Estimates, from a fitted model

# ML-estimated band-gap energy [eV]; ML-estimated volume per atom [Å³]
NiZn₂O₃, 3.45, 9.85
Ba₀.₉₅Pb₀.₀₅O, 3.77, 21.2
ZnO₀.₄S₀.₆, 2.97, 16.43
Cu4Nb2O9, 2.39, 11.94
Tl₂Se₀.₈₁O₂.₁₉, 2.59, 20.6
CuCe₂KSe₄ (Cmcm), 1.56, 27.3
As0.11P0.89, 0.30, 19.89
AlS₄Sb₂F, 1.98, 22.4
Bi₃B₀.₆Fe₀.₄TeO₉, 2.41, 13.93
Ir₂Mn₃CsO₆, 1.05, 14.07
SnMgO₃, 4.58, 11.13
KV₂.₉Ga₀.₁Se₂O₁₂, 2.40, 13.95
Mg1.94Ba0.06Ge, 0.64, 22.2
Na₂As₂Se₇, 1.87, 26.6
SrCsCl₃, 7.78, 34.7
In₇P₃Se₁₅S₃, 2.11, 26.7
Al₀.₄₅Cd₀.₅₅Sb₀.₁₃Te₀.₈₇, 1.75, 31.0
BiSn₂O₂I₃, 1.55, 29.2
Au₃C₃Br₂ (Cmcm), 2.22, 21.4
Li5WSClO8, 5.20, 12.80
Yb0.97Tb0.03S, 1.05, 22.8
GdKGeS₄, 3.29, 25.4
H₄₂N₄₀, 5.58, 8.87
Bi₄S₃O₄, 1.12, 18.56